{"compound": "CeWO5", "space_group": "C2/m", "method": "ML-r²SCAN shifted to the HSE06 gap+SOC", "refractive-index anisotropy at 589 nm": 0.240}
{"compound": "Be2SbO2SI", "space_group": "P21/m", "method": "ML-r²SCAN+rVV10 shifted to the HSE06 gap", "refractive-index anisotropy at 589 nm": 0.28}
{"compound": "Cs4K3LiTi4O12", "space_group": "Cmcm", "method": "ML-r²SCAN shifted to the HSE06 gap", "refractive-index anisotropy at 589 nm": 0.055}
{"compound": "K2NaCuOF5", "space_group": "I4mm", "method": "ML-r²SCAN+U shifted to the HSE06 gap", "refractive-index anisotropy at 589 nm": 0.35}
{"compound": "RaPt(AsO4)2", "space_group": "C2/m", "method": "ML-r²SCAN shifted to the HSE06 gap", "refractive-index anisotropy at 589 nm": 0.077}
{"compound": "B2H12C4S3O3", "space_group": "R3m", "method": "ML-r²SCAN shifted to the HSE06 gap", "refractive-index anisotropy at 589 nm": 0.062}
{"compound": "K4CoO3", "space_group": "Cc", "method": "ML-r²SCAN+U shifted to the HSE06 gap", "refractive-index anisotropy at 589 nm": 0.049}
{"compound": "KRbNaPuCl6", "space_group": "R3", "method": "ML-r²SCAN+rVV10 shifted to the HSE06 gap", "refractive-index anisotropy at 589 nm": 0.0093}
{"compound": "La6FeBr5Cl5", "space_group": "Fmm2", "method": "ML-r²SCAN+rVV10 shifted to the HSE06 gap", "refractive-index anisotropy at 589 nm": 0.55}
{"compound": "BiSb3PtSeO12", "space_group": "P-1", "method": "ML-r²SCAN+rVV10 shifted to the HSE06 gap", "refractive-index anisotropy at 589 nm": 0.170}
{"compound": "CuV2F12", "space_group": "P-1", "method": "ML-r²SCAN+rVV10 shifted to the HSE06 gap", "refractive-index anisotropy at 589 nm": 0.065}
{"compound": "Sr2Mg4AlInS9", "space_group": "P-1", "method": "ML-r²SCAN+rVV10 shifted to the HSE06 gap", "refractive-index anisotropy at 589 nm": 0.045}
{"compound": "EuAsSe3", "space_group": "P21/c", "method": "ML-r²SCAN+rVV10 shifted to the HSE06 gap", "refractive-index anisotropy at 589 nm": 0.33}
{"compound": "C22H16Ag4N14O12", "space_group": "P-1", "method": "ML-r²SCAN+rVV10 shifted to the HSE06 gap", "refractive-index anisotropy at 589 nm": 0.42}
{"compound": "BaCu2SiSe2P2", "space_group": "Fmm2", "method": "ML-r²SCAN+rVV10 shifted to the HSE06 gap", "refractive-index anisotropy at 589 nm": 0.45}
{"compound": "Sr3SbN", "space_group": "P63/mmc", "method": "ML-r²SCAN+rVV10 shifted to the HSE06 gap", "refractive-index anisotropy at 589 nm": 0.215}
{"compound": "FrTl(SO4)2", "space_group": "R-3", "method": "ML-r²SCAN shifted to the HSE06 gap", "refractive-index anisotropy at 589 nm": 0.0235}
{"compound": "LiRe(PO4)2", "space_group": "P-3", "method": "ML-r²SCAN shifted to the HSE06 gap", "refractive-index anisotropy at 589 nm": 0.33}
{"compound": "CaIr2O4", "space_group": "Cm", "method": "ML-r²SCAN+U shifted to the HSE06 gap", "refractive-index anisotropy at 589 nm": 0.30}
{"compound": "La9ZnInB2Te18", "space_group": "I-42m", "method": "ML-r²SCAN+rVV10 shifted to the HSE06 gap", "refractive-index anisotropy at 589 nm": 0.147}
{"compound": "Cs3CaGe2I3Cl6", "space_group": "P-3m1", "method": "ML-r²SCAN+rVV10 shifted to the HSE06 gap", "refractive-index anisotropy at 589 nm": 0.102}
{"compound": "CoGa2Se4", "space_group": "I-4", "method": "ML-r²SCAN shifted to the HSE06 gap", "refractive-index anisotropy at 589 nm": 0.034}
{"compound": "B8F16N6S2", "space_group": "Fddd", "method": "ML-r²SCAN+rVV10 shifted to the HSE06 gap", "refractive-index anisotropy at 589 nm": 0.31}
{"compound": "Ge5Sb2Te5", "space_group": "P3m1", "method": "ML-r²SCAN shifted to the HSE06 gap", "refractive-index anisotropy at 589 nm": 0.74}